Formula & Symmetry & System & Method & Result \\
\hline
NbBe$_6$Sr$_3$B$_4$ & #63 & - & ML-PBEsol + spin-orbit coupling & electron-phonon resistivity at 300 K 42.4 micro-ohm cm \\
Ga$_7$AlAs$_4$P$_4$ & #166 & temperature: 300 & ML-r2SCAN meta-GGA & average LTC at 300 K excluding isotope scattering, from r2SCAN Boltzmann transport calculations 21.0 W m-1 K-1 \\